According to ML-r2SCAN, Bi1 O28 Ta3 Y12 (#3) (remark: without LO-TO splitting) has a top zone-centre optical mode of 765 1/cm.

According to ML-PBEsol+U, BaSrCeZrO6 (P21) (remark: without LO-TO splitting) has a top zone-centre optical mode of 734 1/cm.